Wherever a method is named below, the value is a machine-learned estimate of what it would give, not a calculation or measurement. Some random noise has been added.

As for an interstitial F atom bound to a cluster of one S substituted next to a vacancy in diamond cubic Si (Fd-3m) (remark: all defects neutral), the interstitial trapping energy with ML-estimated hybrid DFT (HSE06) comes out at about 3.1 eV.
ML-estimated hybrid DFT (HSE06) | the vacancy-centred Sn2CV cluster in Si | total binding energy (fully separated minus clustered, neutral charge states throughout) | 2.6 eV
Based on ML-estimated r2SCAN+rVV10, the relaxed work of adhesion for the Au(111)/LaGaO₃(010) interface after the addition of F at a dose of 1.1e15 cm^-2 (remark: this method failed a lab check: a work of adhesion's change between two substrates) is estimated at 1.4 J/m².
According to ML-estimated hybrid DFT (HSE06), the binding energy Eb (neutral defects, > 0 is attractive) for Na on Ge's site next to interstitial Al in zinc-blende SiGe (F-43m, an ordered alloy) equals 4.5 eV.
If you need the segregation energy per atom (most stable interface position minus a position inside the semiconductor) for C substituting for Si at the interface that Si(100) forms with TiIr₃ (relaxed from COD 1523588) (remark: an idealized interface), ML-estimated DFT (r2SCAN) gives -0.8 eV.
Method: ML-estimated DFT (r2SCAN); property: work of separation (relaxed separated slabs minus the joined interface, per unit area, with the impurity on its preferred side); structure: TiN(110) covered first with an amount of Cl equivalent to 1/3 ML and then with Nb(110) (remark: not checked against measurements); value: 0.9 J/m².
For a pair made of a substitutional bismuth impurity and a zinc interstitial (Bi_Ge–Zn_i) in α-Ge, the ML-estimated hybrid DFT (HSE06) complex binding energy for neutral pair from neutral constituents (> 0 is attractive) is 0.7 eV.
For Te on Ge's site next to interstitial Li in diamond-cubic Ge (Fd-3m), the binding energy (energy cost of separating the pair) for neutral defects at the ML-estimated hybrid DFT (HSE06) level of theory is 0.5 eV.
According to ML-estimated DFT (r2SCAN), the relaxed separation energy per unit area for Co(0001)/PdCoO₂(01-12) with 7.3e14 atoms/cm² of F between film and substrate (remark: not checked against measurements) equals 0.6 J/m².
The ML-estimated DFT (r2SCAN) result for the relaxed work of adhesion of the TiAl(101)/CaF₂(111) interface with O impurities at 5.9e14 cm⁻² (remark: not checked against measurements) is about 0.46 J/m².
Q: What is the ML-estimated DFT (r2SCAN) relaxed separation energy per unit area for Pt(001) bonded to ZrSiO₄(100) with 0.87 ML of O in between (remark: not checked against measurements)? A: about 0.9 J/m².
In the case of the Tl(0001)/OsB₂(110) boundary decorated with a sheet density of 5.2e14 Cl atoms per cm² (remark: this method has passed no lab check, and failed one on pairs that react), the work of separation after relaxation from ML-estimated r2SCAN+rVV10 is 0.8 J/m².
Result for Ca on Zn's site next to interstitial Au in wurtzite ZnO (P63mc), ML-estimated hybrid DFT (HSE06) level, binding energy of the complex (neutral pair from neutral constituents, positive if bound): 0.24 eV.
For Sn(100) on HfN(001) with H at 3/4 monolayer coverage trapped beneath the film (remark: not checked against measurements), the film-substrate work of separation (including relaxation, with the impurity remaining on the surface where it is more stable) at the ML-estimated DFT (r2SCAN) level of theory is 1.02 J/m².
The ML-estimated DFT (r2SCAN) prediction for the minimum segregation energy (interface minus semiconductor interior, at the most favourable site) of As substituting for Si sitting between the NbAu₂ film and the Si(111) surface (remark: an idealized interface) is -0.04 eV.
For H at an interstitial site neighboring substitutional La (Hᵢ–La_Si) in elemental silicon-I, we find the ML-estimated hybrid DFT (HSE06) binding energy (positive if they attract) (between neutral defects) to be 2.41 eV.
The table lists the ML-estimated DFT (r2SCAN) segregation energy (minimum dopant energy over interface sites minus its energy within the semiconductor) for substitutional Si on the Ge site at the Mo/Ge(110) interface (remark: an idealized interface) as -0.29 eV.
